Rough figures, taken from calculations and perturbed at random.

Modelling Ti on Si's site next to a vacancy of Si in beta-Si3N4 (P63/m) (remark: Ti_Si–v_Si(0) can rearrange into a lower defect; the host may rearrange around Ti_Si–v_Si(0); the host may rearrange around Ti_Si–v_Si(-1); Ti_Si–v_Si can rearrange into a lower defect) with approximate HSE06, one finds that the charge-state transition level (-/0) referenced to the VBM is 1.06 eV.
Based on approximate HSE06, the pairing energy for neutral pair from neutral constituents (isolated defects minus complex) for Hf on Ge's site next to P on Ge's site in alpha-quartz GeO2 (P3121) is estimated at 0.44 eV.
In the approximate r²SCAN description of a complex of a C dopant on an O site and a H interstitial defect in monoclinic ordered Hf0.5Zr0.5O2 (Pc, ordered alloy), the pairing energy for C_O^{2-} + H_i^{+} ⇌ (C_O-H_i)^{-} (isolated defects minus complex) is 1.64 eV.
The unrelaxed work of adhesion for the a-HfO2/crystalline CdTi interface, with 2 interfacial O atoms per nm² (remark: a learned potential made the glass), according to approximate r²SCAN, is 3.57 J/m².
Approximate r²SCAN puts the max. E_TS over solute jumps for vacancy-assisted diffusion of substitutional S on O sites in rhombohedral Al2O3 (R-3c, corundum, net charge 0) (remark: At the highest saddle the closed shell isn't the lowest electronic state) at about 4.45 eV.
If you need the unrelaxed work of adhesion for the a-Al2O3/Co3Al interface (remark: a learned potential made the glass), approximate r²SCAN gives about 1.73 J/m².
In this work, the grain boundary segregation free energy for Fe in Cu at 450 K at the approximate r²SCAN level is 0.15 eV.
The short answer is that the approximate r2SCAN (VASP, relaxed, force limit: 0.01, spin orbit: False) electron injection barrier shift for Sn for Si in the film (site 2, with 5 Ti and 2 Si as neighbours) at a contact of amorphous Ti0.50Si0.50 on Si, sample 4 is about 0.04 eV.
Estimated charge-state transition level (+/2+) referenced to the VBM for a complex of a Cl dopant on an O site and a La dopant on an Al site in sapphire (Al2O3) (approximate HSE06): about 0.60 eV.
Our approximate HSE06 estimate of the pairing energy for Ta_Hf^{+} + O_i^{2+} ⇌ (Ta_Hf-O_i)^{3+} (isolated defects minus complex) for a complex of a Ta dopant on a Hf site and a native O interstitial in monoclinic ordered Hf0.5Zr0.5O2 (Pc, ordered alloy) (remark: the host may rearrange around Ta_Hf–O_i(+3); the host may rearrange around O_i(+2)) is about -0.53 eV.
For a system consisting of Zr migration by the interstitial mechanism in SiO2 (P3221, α-quartz, charge +2, unpaired electrons: 2), the approximate r²SCAN migration barrier E_m in the [0 0 1] direction is about 0.26 eV.
For the segregation energy normalized by the number of defects of a Σ11(113) grain boundary in Rh with B for its tight atom, approximate HSE06 (Ansatz, on a learned potential's structure, mesh ang: 24) yields about -0.17 eV.
For reference, the approximate r²SCAN energy of the lowest-lying structure found with net charge +2 and pair distance 5.68 Å, referenced to the closest pair for O on As's site next to O on As's site in zinc-blende AlAs (F-43m) is 0.1 eV.
Next is O on Se's site next to a vacancy of W in 2H-WSe2 (P63/mmc), where approximate r²SCAN puts the charge-state transition level (3-/2-) referenced to the VBM at 0.95 eV.
As for the Ru (10-13) GB with C_i (site 1) + S_Ru (loose site), the segregation energy normalized by the number of defects with approximate r2SCAN (VASP, on a learned potential's structure, coarse mesh) comes out at about -1.3 eV.
The approximate r²SCAN result for the segregation energy relative to bulk germanium of Tl in place of Ge or Si at the interface of Si0.5Ge0.5 on Ge(001) (1.55×10¹⁴ per cm²) (remark: the alloy is an ordered stand-in) is 0.04 eV.
As for the aluminum dopant replacing silicon at site 3 of atomic plane 5 (coordinated by 4 Si) at the interface between silicon and amorphous Ti0.50Si0.50, wide sample 3, the electron injection barrier shift with approximate r2SCAN (VASP, unrelaxed) comes out at 0.40 eV.
